Surrogate-model predictions

- 413 MAX phase AlTi4N3(0001)/trigonal Ti3O(0001): surrogate r²SCAN+rVV10 work of separation 4.75 J/m²
- trigonal Li2ZrF6(20-21)/orthorhombic SrCaSn(100): surrogate r²SCAN+rVV10 work of separation 0.31 J/m²
- fcc Pd(110)/cubic LaZn(110): surrogate r²SCAN+rVV10 work of separation 4.2 J/m²
- tetragonal Ti5Si4(100)/tetragonal KN3(100): surrogate r²SCAN+rVV10 (remark: this method failed a lab check: work of separation) work of separation 1.09 J/m²
- Imma BaAg2(011) on R-3m PdCoO2(0001): surrogate r²SCAN+rVV10 work of separation 3.08 J/m²
- trigonal SrMg2Bi2(0001)/hexagonal Na3Sb(0001): surrogate r²SCAN+rVV10 work of separation 0.68 J/m²
- cubic YbHg(110)/cubic ZrB12(110): surrogate r²SCAN+rVV10 work of separation 2.91 J/m²
- P6/mmm LaCu2(10-11) on P63mc ZnO(10-10): surrogate r²SCAN+rVV10 (remark: this method failed a lab check: work of separation) work of separation 2.42 J/m²
- cubic FeCo(110)/cubic Pd3Sn(111): surrogate r²SCAN+rVV10 work of separation 3.44 J/m²
- trigonal Ti3O(10-10)/antifluorite Be2C(111): surrogate r²SCAN+rVV10 (remark: this method failed a lab check: work of separation) work of separation 2.27 J/m²
- monoclinic Cu2SiSe3(010)/antiperovskite Na3OCl(110): surrogate r²SCAN+rVV10 work of separation 0.35 J/m²
- orthorhombic Mo2C(111)/orthorhombic CrB(111): surrogate r²SCAN+rVV10 work of separation 4.13 J/m²
- fcc Co(110)/orthorhombic TiSi(001): surrogate r²SCAN+rVV10 work of separation 3.36 J/m²
- Ba(110) coating on InTaO4(−111) (wolframite structure): surrogate r²SCAN+rVV10 (remark: this method failed a lab check: a work of adhesion's change between two substrates) work of separation 2.38 J/m²
- hexagonal ZrB2(10-11)/cubic BaSnO3(100): surrogate r²SCAN+rVV10 (remark: this method failed a lab check: work of separation) work of separation 2.38 J/m²
- Pm-3m RuAl(100) on P63/mmc WB2(10-12): surrogate r²SCAN+rVV10 work of separation 5.57 J/m²
- cubic NiAl(111)/tetragonal Nb5Se4(110): surrogate r²SCAN+rVV10 work of separation 1.9 J/m²
- L21 Co2FeAl(110)/tetragonal ZnSiAs2(110): surrogate r²SCAN+rVV10 (remark: this method failed a lab check: work of separation) work of separation 2.38 J/m²
- hexagonal TaS2(0001)/cubic ZrN(100): surrogate r²SCAN+rVV10 work of separation 1.97 J/m²
- Fd-3m LaMg2(110) on Fm-3m Rh(100): surrogate r²SCAN+rVV10 work of separation 4.1 J/m²
- trigonal Co2AlSi2(11-20)/cubic Tl2PtCl6(100): surrogate r²SCAN+rVV10 (remark: this method failed a lab check: work of separation) work of separation 0.51 J/m²
- CrB-type TaB(001)/WC-type MoP(10-11): surrogate r²SCAN+rVV10 work of separation 5.87 J/m²
- fluorite-type NiSi2(111)/cubic GaN(111)B: surrogate r²SCAN+rVV10 (remark: this method failed a lab check: work of separation) work of separation 2.76 J/m²
- Cmcm VB(010) on Pm-3m Cu3Au(110): surrogate r²SCAN+rVV10 work of separation 3.89 J/m²
- Al(111) on B-ended MgB2(10−14) (aluminium diboride structure): surrogate r²SCAN+rVV10 (remark: this method has passed no lab check, and failed one on pairs that react) work of separation 1.66 J/m²
- Ir(001) coating on BeAl2O4(101) (olivine structure): surrogate r²SCAN+rVV10 (remark: this method failed a lab check: a work of adhesion's change between two substrates) work of separation 1.59 J/m²
- Pnma PdGe(011) on Fm-3m Cu(111): surrogate r²SCAN+rVV10 work of separation 2.42 J/m²
- hexagonal YCu5(10-10)/tetragonal SrNb4O6(001): surrogate r²SCAN+rVV10 work of separation 1.91 J/m²
- Sr(001) coating on Ta-ended TaN(10−11) (tungsten carbide structure): surrogate r²SCAN+rVV10 (remark: this method has passed no lab check, and failed one on pairs that react) work of separation 1.83 J/m²
- WC-type MoP(0001)/hexagonal YCu5(11-21): surrogate r²SCAN+rVV10 work of separation 3.76 J/m²
- L12 Ni3Si(110)/cubic Mo3Ge(100): surrogate r²SCAN+rVV10 work of separation 5.04 J/m²
- tetragonal TiAlN2(110) [rock salt (100)]/hexagonal NiSb(10-11): surrogate r²SCAN+rVV10 work of separation 2.09 J/m²